Surrogate-model predictions for real and hypothetical materials (not calculations).

## tetragonal SrCr2PaO8 (I-4m2, No. 119)
ML-r2SCAN+U results
shear modulus: 40 GPa

## ScCoGa3 (Pnma)
ML-DFT-r2SCAN results
bulk modulus: 108 GPa

## TiFe3N5 (P3m1)
ML-DFT-r2SCAN results
bulk modulus: 173 GPa

## Cd (0001) on cubic ZnS (110)
ML-r2SCAN+rVV10 with HSE06 band edges results
remark: this method failed a lab check
barrier height ΦBn: 1.5 eV

## rhombohedral Ba3(AsO4)2 (R-3m, No. 166), C substitutional on As
ML-r2SCAN with HSE06 band edges results
remark: further charges may be stable
trap level Et − Ev (0/-): 2.1 eV

## β-(InxGa1−x)2O3 (x = 0.125)/β-Al1.25In0.5Ga0.25O3 interface, coherently strained to (010)-oriented β-Al0.5Ga1.5O3
an ML model of a dielectric-dependent hybrid + spin-orbit coupling results
remark: this method failed a lab check
electron barrier from the first layer into the second layer: 0.6 eV

## monoclinic PrInGe3Te6 (Cm, No. 8)
ML-r2SCAN+rVV10 results
shear modulus: 17 GPa

## ScB12 on Ge(110)
ML-r2SCAN with HSE06 band edges results
remark: this method failed a lab check
barrier height ΦBn: 0.4 eV